Rough figures, taken from calculations and perturbed at random.

According to approximate r²SCAN, the segregation energy at the most favorable site for the Ag(Zr) alloy at 700 K equals -0.04 eV.
In approximate r²SCAN, the ΔG_seg at grain boundaries associated with the Co(Hg) alloy at 400 K is -0.75 eV.
For interstitial ruthenium (Ru_{i}) diffusion in rhombohedral YOF (R-3m, no. 166, rhombohedral, q = +1, unpaired electrons: 1) (remark: The lowest form's or the saddle's largest moves, in the smaller cell and then in HSE06, add up to over 0.8 Å, so HSE06's value is less sure), the approximate r²SCAN upper bound to the energy barrier for migration in three dimensions is 3.76 eV.
The approximate HSE06+SOC number for the conduction-band edge of InAs above that of Al0.6875Ga0.3125As0.1875Sb0.8125 of the Al0.6875Ga0.3125As0.1875Sb0.8125/InAs heterojunction, pseudomorphic on InAs(001) is -1.62 eV.
If you need the valence-band edge of MoS2 above that of CaFI for the CaFI/MoS2 vdW heterojunction (remark: this method failed a lab check: barrier for holes), approximate r2SCAN+rVV10 with HSE06 band edges gives about 1.31 eV.
The approximate HSE06 prediction for the relative energy (Al site in bulk-like In0.5Al0.5As vs. main interface site) of Be incorporated on Al or In sites at the In0.5Al0.5As/InP(001) heterojunction interface (1.43×10¹⁴ per cm²) is about 0.02 eV.
Based on approximate r2SCAN (VASP, relaxed, cells: 2, spin orbit: False), the n-SBH change for silicon contacted by amorphous Ni0.50Si0.50 (sample 4) with Sn in place of Si at site 3 of plane 3 (4 neighboring Si atoms) is estimated at -0.07 eV.
What does approximate r2SCAN with HSE06 band edges give for the Schottky barrier height for electrons of the InGaP2(110)/LaPb3 interface (remark: this method failed its lab check)? 1.14 eV.
Our approximate HSE06+SOC estimate of the valence-band edge of GaAs0.125Sb0.875 above that of GaSb for the GaAsSb (87.5% Sb)/GaSb heterojunction, pseudomorphic on AlP0.1875Sb0.8125(001) is about -0.09 eV.
The approximate r²SCAN metastable ε(+4/+3) − E_v for carbon incorporated on the nitrogen sublattice (C_{N}) in wurtzite AlN (remark: C_N(+4) may not be converged) is -0.04 eV.
Modelling the vacancy-niobium pair (V_{Ti}–Nb_{Ti}) in rutile TiO2 (P4_2/mnm, no. 136) (remark: sensitive to the host's soft mode) with approximate HSE06, one finds that the metastable E_c − ε(−2/−3) is 2.93 eV.
We consider a vacancy of Zr next to interstitial H in HfZrO4 (Pc, an ordered alloy) (remark: v_Zr can rearrange into a lower defect), for which the approximate HSE06 binding energy (Fermi level in the middle of the gap, isolated defects minus complex) is about 2.21 eV.
We report the approximate r²SCAN energy to move the impurity from the Si0.75Ge0.25 interior to the silicon interior for Al in place of Ge or Si at the interface of Si on Si0.75Ge0.25(001) (1.66×10¹⁴ per cm²) (remark: the alloy is an ordered stand-in) as 0.2 eV.
